Values estimated by a neural network for known or invented materials (not calculations).

compound	method	remark	n-type Schottky barrier height [eV]
6H-SiC (0001̄) with a LaGe overlayer	ML-r2SCAN with HSE06 band edges	this method failed a lab check	1.99
H-terminated diamond (001) with an ErPt₂ overlayer	ML-r2SCAN with HSE06 band edges	this method failed a lab check; 4f levels left out	4.04
β-Ga₂O₃ (100) with a ScPd overlayer	ML-r2SCAN with HSE06 band edges	this method failed a lab check	0.05
TaCo2Ga on 4H-SiC(0001)	ML-r2SCAN with HSE06 band edges	this method failed a lab check	1.05
Si (001) with a Fe₅Si₃ overlayer, with P segregated at the interface	ML-r2SCAN with HSE06 band edges	this method failed a lab check	0.50
RhPb on diamond(001)	ML-r2SCAN with HSE06 band edges	this method failed a lab check	4.41
MoP on GaAs(110)	ML-r2SCAN with HSE06 band edges	this method failed a lab check	0.57
O-terminated diamond (111) with a HfNi₂Ga overlayer	ML-r2SCAN with HSE06 band edges	this method failed a lab check	3.81
Cd₂SeTe (110) with a CuGa₂ overlayer	ML-r2SCAN with HSE06 band edges	this method failed a lab check	0.00
BP (001) with an IrSn₂ overlayer	ML-r2SCAN with HSE06 band edges	this method failed a lab check	1.30
VN on GaN(10-10)	ML-r2SCAN with HSE06 band edges	this method failed a lab check	0.95
ZnO (0001) with a Cu₃Se₂ overlayer	ML-r2SCAN with HSE06 band edges	this method failed a lab check	-0.30
ZnO (0001) with a FeGe overlayer	ML-r2SCAN with HSE06 band edges	this method failed a lab check	0.13
CdSe (101̄0) with a V₂Ga₅ overlayer	ML-r2SCAN with HSE06 band edges	this method failed a lab check	-0.10
diamond (001) with an AuZn overlayer	ML-r2SCAN with HSE06 band edges	this method failed a lab check	4.70
ZrCr2 on Ge(001)	ML-r2SCAN with HSE06 band edges	this method failed a lab check	0.45
InGaP₂ (110) with an YCu₂ overlayer	ML-r2SCAN with HSE06 band edges	this method failed a lab check	0.69
Ge (110) with a Zr₂Pd overlayer	ML-r2SCAN with HSE06 band edges	this method failed a lab check	0.53
InAlAs₂ (001) with a CrB overlayer	ML-r2SCAN with HSE06 band edges	this method failed a lab check	0.56
GaAs (001) with a Ru₂Si overlayer	ML-r2SCAN with HSE06 band edges	this method failed a lab check	0.67
InAlAs₂ (001) with a TaSn₂ overlayer	ML-r2SCAN with HSE06 band edges	this method failed a lab check	0.65
4H-SiC (0001) with a Zr₅Si₃ overlayer	ML-r2SCAN with HSE06 band edges	this method failed a lab check	0.98
GaSb (001) with a ScCu overlayer	ML-r2SCAN with HSE06 band edges	this method failed a lab check	0.14
6H-SiC (0001) with a ZrOs overlayer	ML-r2SCAN with HSE06 band edges	this method failed a lab check	1.09